ML estimates for materials that may not exist.

formula	space group	system	theory	remark	result
C8H6N2O2	No. 123	-	ML-r2SCAN+rVV10	-	bulk modulus K 18 GPa
RuAl(100)/YInO3(10-10) Schottky contact	-	-	ML-r2SCAN+rVV10 with HSE06 band edges	this method failed a lab check	electron injection barrier 0.6 eV
La8H18Hg2Cl4N2O6	No. 14	-	ML-r2SCAN+rVV10	-	elastic shear modulus 17 GPa
Mn23Zr6	Fm-3m	(111) surface	ML-RPBE	-	RPBE-calculated hydrogen adsorption energy ΔE_H* -0.8 eV
Pd(100)/TaON(100) stack	-	-	ML-r2SCAN+rVV10	this method failed a lab check	separation work 1.8 J/m2
SrGeN2	P21/c	-	ML-r2SCAN meta-GGA	-	low-frequency dielectric constant 16
β-Al0.5Ga1.5O3/β-AlIn0.5Ga0.5O3 on β-Ga2O3(010)	-	-	an ML model of a dielectric-dependent hybrid with spin–orbit coupling	this method failed a lab check	barrier height for electrons going from β-Al0.5Ga1.5O3 to β-AlIn0.5Ga0.5O3 -0.4 eV
amorphous Y50Si37Mg13 oxide	-	-	an ML model of a learned potential	-	mass density (ρ) 4.0 g/cc
ordered Ba0.75Sr0.25SeO4	No. 18	-	ML-G0W0 with spin-orbit coupling	-	estimated bandgap energy 7.2 eV
CuZr2LuCeGe4	No. 4	(0 0 1) slab	ML-r2SCAN meta-GGA	-	vacuum work function 3.0 eV
ordered Ga0.5Al0.5Sb	No. 160	substitutional yttrium impurity at the gallium site	an ML model of the study of a defect (r2SCAN, against HSE06's band edges)	further charges may be stable	formation energy of the defect with the Fermi level at mid-gap, under growth conditions that favour it 2.2 eV
La11Y11In6Ge8Bi6	No. 139	-	ML-r2SCAN meta-GGA	-	bulk modulus K 60 GPa
Pt2Ge3(100)/NbRh3(111) stack	-	-	ML-r2SCAN+rVV10	this method failed a lab check	separation work 3.7 J/m2
NiSi2 on AlGaN2(0001)	-	-	ML-r2SCAN with HSE06 band edges	this method failed a lab check	electron injection barrier 1.4 eV
NbYGe2Sb2	No. 99	-	ML-r2SCAN meta-GGA	-	bulk modulus K 98 GPa
Al3Pd	No. 63	(0 1 0) slab	ML-DFT (PBEsol)	-	vacuum work function 4.4 eV